Calculated results with some random noise added

bixbyite In2O3 (Ia-3), W on the In sublattice adjacent to a single H interstitial by approximate HSE06 => pair binding energy for a Fermi level at mid-gap -0.94 eV